Estimates from a network trained on simulations for possibly hypothetical materials (not calculations)

Task: estimate the ML-r2SCAN meta-GGA result for Vac_N× in ZrSc3N4 [R-3m, #166] (in the nitrogen-rich limit).
Answer: formation energy 4.24 eV

Task: estimate the ML-r2SCAN meta-GGA result for a neutral O vacancy in Zn4Ge2O7(O3) [Imm2] (O-rich).
Answer: formation energy 1.27 eV

Task: estimate the ML-r2SCAN meta-GGA result for Vac_Si× in YIrSi [Pnma, #62] (in the silicon-rich limit).
Answer: formation energy 3.28 eV

Q: What does ML-r2SCAN+U give for Vac_O× in BaGe3O8 [P2_1/m, #11] (in the oxygen-rich limit)?
A: The formation energy is 0.67 eV.

Task: estimate the ML-r2SCAN meta-GGA result for Vac_O× in Sr4C3O10 [Cmce, #64] (in the oxygen-rich limit).
Answer: formation energy 4.49 eV

Q: What does ML-r2SCAN meta-GGA give for Vac_O× in CsNa2BO3 [Pmmn, #59] (in the oxygen-rich limit)?
A: The formation energy is 6.36 eV.

Task: estimate the ML-r2SCAN meta-GGA result for Vac_Pd× in Sc2CoPd [Fm-3m, #225] (in the palladium-rich limit).
Answer: formation energy 2.37 eV

Task: estimate the ML-r2SCAN meta-GGA result for a neutral Y vacancy in YSbO4 [P2/c] (Y-rich).
Answer: formation energy 15.50 eV

Task: estimate the ML-r2SCAN meta-GGA result for a neutral N vacancy in CoGa4N5 [P3m1] (N-rich).
Answer: formation energy 0.98 eV

Task: estimate the ML-r2SCAN meta-GGA result for Vac_O× in Ca4B11O20F [Cmc2_1, #36] (in the oxygen-rich limit).
Answer: formation energy 6.10 eV

Q: What does ML-r2SCAN meta-GGA give for Vac_O× in CaMn5O7 [Cmcm, #63] (in the oxygen-rich limit)?
A: The formation energy is 4.00 eV.

Task: estimate the ML-r2SCAN meta-GGA result for Vac_Hf× in HfTi2N4 [Fd-3m, #227] (in the hafnium-rich limit).
Answer: formation energy 8.76 eV